Machine-learning estimates for materials that may not exist.

At the ML-DFT (r2SCAN) level, PdInSi4 (space group P4/mmm, tetragonal) shows a square root of the mean-square Fermi velocity of 9 ×10⁵ m/s.